Machine-learning estimates, not calculations

compound  functional  remark  work of separation [J/m²]
Ir3Ge7(110)/trigonal silica(10-11)  estimated r2SCAN+rVV10  this method failed a lab check: work of separation  1.5
cadmium(10-11)/Co2Al9(001)  estimated r2SCAN+rVV10  -  1.9
Zr5Si3(10-10)/Pd3B(001)  estimated r2SCAN+rVV10  -  4.2
titanium(10-10)/Cu3Sn(100)  estimated r2SCAN+rVV10  -  3.4
ScPt(110)/SmRh(110)  estimated r2SCAN+rVV10  -  2.5
I4/mmm In(001) on P63/mcm Ta5N6(10-10)  estimated r2SCAN+rVV10  -  2.2
erbium antimonide (100)/Nb3Al2C(100)  estimated r2SCAN+rVV10  -  2.1
nickel monoaluminide (110)/boron phosphide (110)  estimated r2SCAN+rVV10  this method failed a lab check: work of separation  2.1
barium molybdate (112)/strontium bismuth tantalate (100)  estimated r2SCAN+rVV10  -  0.9
ytterbium(100)/rubidium tetrafluoroaluminate (001)  estimated r2SCAN+rVV10  this method failed a lab check: work of separation  0.2
osmium diboride (110) (ruthenium diboride type) with a Pt3Sn(111) overlayer  estimated r2SCAN+rVV10  this method has passed no lab check, and failed one on pairs that react  3.3
orthorhombic cesium lead bromide (010)/Sr3As4(010)  estimated r2SCAN+rVV10  -  0.9
carbon(0001) (graphite structure) with a molybdenum(110) overlayer  estimated r2SCAN+rVV10  this method failed its lab check  0.9
Pm-3m SmRh(110) on R-3m PtCoO2(01-12)  estimated r2SCAN+rVV10  -  3.1
P63/mmc Be(0001) on R-3 YI3(0001)  estimated r2SCAN+rVV10  this method failed a lab check: work of separation  0.2
sodium tantalate (010) (orthorhombic perovskite type) with a platinum(111) overlayer  estimated r2SCAN+rVV10  this method failed a lab check: a work of adhesion's change between two substrates  0.9
iron platinum (101)/praseodymium oxyselenide (0001)  estimated r2SCAN+rVV10  this method failed a lab check: work of separation  1.5
PdCoO2(0001)/IrGe(001)  estimated r2SCAN+rVV10  -  4.1
alumina(11−20) (corundum structure) with an AgMg(110) overlayer  estimated r2SCAN+rVV10  this method failed a lab check: a work of adhesion's change between two substrates  1.1
P63/mmc PtSn(10-10) on P4/mmm Ba2Nb5O9(001)  estimated r2SCAN+rVV10  -  1.3
cubic cesium lead bromide (100)/zinc telluride (110)  estimated r2SCAN+rVV10  -  0.4
I4/m Hf5Te4(110) on P4/nmm BiOF(001)  estimated r2SCAN+rVV10  this method failed a lab check: work of separation  0.9
palladium diarsenide (111)/cubic germanium telluride (111)  estimated r2SCAN+rVV10  this method failed a lab check: work of separation  1.3
Pnma LaLuO3(001) on Cmc21 BaZnF4(010)  estimated r2SCAN+rVV10  -  1.1
TmAu(100)/cubic gallium nitride (110)  estimated r2SCAN+rVV10  this method failed a lab check: work of separation  2.8
platinum diselenide (0001)/FeNi(101)  estimated r2SCAN+rVV10  -  1.7
PtCoO2(01−12) (delafossite type) with a molybdenum(110) overlayer  estimated r2SCAN+rVV10  this method has passed no lab check, and failed one on pairs that react  3.9
scandium trialuminide (100)/strontium titanate (100)  estimated r2SCAN+rVV10  this method failed a lab check: work of separation  2.2
lutetium monosulfide (100)/AlGa3N4(010) [wurtzite (11-20)]  estimated r2SCAN+rVV10  this method failed a lab check: work of separation  2.2
antimony telluride (0001)/hexagonal boron nitride (0001)  estimated r2SCAN+rVV10  -  0.3
Ba3SnO(110)/boron subphosphide (10-11)  estimated r2SCAN+rVV10  this method failed a lab check: work of separation  1.5
FeAl6(111)/lithium(100)  estimated r2SCAN+rVV10  -  1.7